Surrogate-model predictions

Al(001) on CaSnO3(001) (orthorhombic perovskite structure) by ML-predicted r2SCAN+rVV10 (remark: this method failed a lab check: a work of adhesion's change between two substrates) → interfacial work of separation 2.5 J m-2
Al(001)/BaO(110) (rock salt type) by ML-predicted r2SCAN+rVV10 (remark: this method failed a lab check: a work of adhesion's change between two substrates) → interfacial work of separation 1.4 J m-2
P21/c ZrO2(11-1) on Aea2 Si2CN4(100) by ML-predicted r2SCAN+rVV10 → interfacial work of separation 1.4 J m-2
hexagonal WC(11-20) deposited on rhombohedral SrCN2(11-20) by ML-predicted r2SCAN+rVV10 (remark: this method failed a lab check: work of separation) → interfacial work of separation 1.6 J m-2
hexagonal Nb5N6(10-10) deposited on cubic Laves phase LuIr2(100) by ML-predicted r2SCAN+rVV10 → interfacial work of separation 4.3 J m-2
C49 HfGe2(010) deposited on cubic BAs(110) by ML-predicted r2SCAN+rVV10 (remark: this method failed a lab check: work of separation) → interfacial work of separation 2 J m-2
D0a Cu3Al(021) deposited on rhombohedral NaRhO2(0001) by ML-predicted r2SCAN+rVV10 (remark: this method failed a lab check: work of separation) → interfacial work of separation 0.9 J m-2
Pnma TiSi(001) on Pn-3m SiC2N4(110) by ML-predicted r2SCAN+rVV10 (remark: this method failed a lab check: work of separation) → interfacial work of separation 0.7 J m-2
Sr(111)/MoB2(10−14) (rhombohedral MoB2 type) by ML-predicted r2SCAN+rVV10 (remark: this method has passed no lab check, and failed one on pairs that react) → interfacial work of separation 2.2 J m-2
I41md TaP(001) on Pm-3m TmAu(100) by ML-predicted r2SCAN+rVV10 → interfacial work of separation 3.8 J m-2
P63/mmc Pt2Si3(10-10) on C2/m Ni3Sn4(001) by ML-predicted r2SCAN+rVV10 → interfacial work of separation 2 J m-2
body-centered cubic Mo(100) deposited on chalcopyrite-type CuPN2(110) by ML-predicted r2SCAN+rVV10 (remark: this method failed a lab check: work of separation) → interfacial work of separation 3.9 J m-2
hexagonal Sm(0001) deposited on fluorite-type DyH2(111) by ML-predicted r2SCAN+rVV10 → interfacial work of separation 1.9 J m-2
Re(0001)/B2O3(01−11) (trigonal boria type) by ML-predicted r2SCAN+rVV10 (remark: this method failed a lab check: a work of adhesion's change between two substrates) → interfacial work of separation 0.6 J m-2
orthorhombic Ag2BaSnS4(010) deposited on rhombohedral RbHoS2(0001) by ML-predicted r2SCAN+rVV10 → interfacial work of separation 0.3 J m-2
hexagonal Tb(10-10) deposited on cubic KCl(100) by ML-predicted r2SCAN+rVV10 (remark: this method failed a lab check: work of separation) → interfacial work of separation 0.2 J m-2